Rough figures, taken from calculations and perturbed at random.

The approximate hybrid DFT (HSE06) number for the transition level below conduction band (+3/+1) of a nearest-neighbor Y_{Hf}–C_{O} pair in orthorhombic hafnium dioxide (Pca21, #29) (remark: the host may rearrange around C_O–Y_Hf(+3)) is 3.35 eV.
Q: What is the approximate hybrid DFT (HSE06) transition level below conduction band (+2/+1) for Ca on Hf's site next to interstitial Cu in monoclinic HfO2 (P21/c)? A: about 6.04 eV.
The transition level below conduction band (-1/-2) obtained with approximate hybrid DFT (HSE06) for O on S's site next to Ti on Mo's site in 2H-MoS2 (P63/mmc) is about 0.76 eV.
The table lists the approximate hybrid DFT (HSE06) transition level below conduction band (+2/+1) for a nearest-neighbor H_{i}–La_{Hf} pair in monoclinic hafnium dioxide (remark: the host may rearrange around La_Hf–H_i(+2)) as 5.14 eV.
Note on a nearest-neighbor Cl_{O}–Cl_{O} pair in alpha-aluminium oxide: transition level below conduction band (+2/0) with approximate hybrid DFT (HSE06) is 1.2 eV.
Approximate hybrid DFT (HSE06) | N on O's site next to N on O's site in hexagonal La2O3 (P-3m1) (remark: N_O–N_O(+4) may not be converged; a level of N_O–N_O may be missing) | transition level below conduction band (+4/+3) | about 3.30 eV
Entry for O on N's site next to Sc on Al's site in wurtzite AlN (P63mc): approximate hybrid DFT (HSE06) transition level below conduction band (0/-1) = 0.11 eV.
Our approximate hybrid DFT (HSE06) estimate of the transition level below conduction band (+1/0) for a nearest-neighbor P_{Ge}–P_{Ge} pair in germanium is 0.87 eV.
Approximate hybrid DFT (HSE06) transition level below conduction band (+1/-2) for a nearest-neighbor V_{Hf}–W_{Hf} pair in m-hafnium dioxide (remark: the host may rearrange around W_Hf–v_Hf(+1); W_Hf–v_Hf can rearrange into a lower defect): about 4.35 eV.
Property: transition level below conduction band (+2/0); system: a nearest-neighbor P_{Si}–As_{Si} pair in alpha-quartz silicon dioxide (remark: the host may rearrange around As_Si–P_Si(0)); approximate hybrid DFT (HSE06) value: about 5.10 eV.
Turning to a nearest-neighbor F_{i}–Sb_{Si} pair in silicon, the approximate hybrid DFT (HSE06) transition level below conduction band (+2/0) amounts to 0.80 eV.
Approximate hybrid DFT (HSE06) | the As_{Ge} defect in rutile germanium oxide (P42/mnm, #136) | transition level below conduction band (+1/-1) | -0.1 eV
With approximate hybrid DFT (HSE06), the transition level below conduction band (+1/0) for Ga on Hf's site next to Ti on Hf's site in HfZrO4 (Pc, an ordered alloy) (remark: the host may rearrange around Ga_Hf–Ti_Hf(+1)) is 4.8 eV.
[approximate hybrid DFT (HSE06)] The transition level below conduction band (+1/0) for a nearest-neighbor V_{Al}–Hf_{Al} pair in theta-aluminium oxide (C2/m, #12) is about 5.07 eV.
